Machine-learning estimates:

According to ML-r²SCAN with HSE06's shift, a-Ta–Hf–Nb–O (22 at.% Ta, 5 at.% Hf, 2.3 at.% Nb and 70.7 at.% O) (remark: a learned potential made the glass; this method failed a lab check) has a predicted E_g (Tauc) of 4.58 eV. According to ML-r²SCAN with hybrid band edges, the a-Sc2Ge2O7/germanium heterojunction (remark: a learned potential made the glass; this method failed a lab check) has a conduction-band offset ΔE_c (Sc2Ge2O7 minus Ge) of 2.03 eV. According to ML-DFT-r2SCAN, amorphous Al58Zn33Si9 oxide (remark: a learned potential made the glass) has a DC dielectric constant of 9.1. According to ML-DFT-r2SCAN, the (001) facet of Hf3GeN (Cmcm, #63) has a workfunction of 3.60 eV. According to ML-DFT-HSE06, Cu4TiS4 (I-42m) has an ε_∞ of 7.49. According to ML-r²SCAN with HSE06 band edges, Ga on Ti's site in BaTi2O5 (Pnma) (remark: further charges may be stable) has a trap level E_t − E_v (0/-) of 1.37 eV. According to ML-DFT-r2SCAN, TaTi2Cu2Ag (P2/m) has a shear modulus μ of 51 GPa. According to ML-DFT-r2SCAN, amorphous Si59Ti41 oxide (remark: a learned potential made the glass) has a DC dielectric constant of 7.7.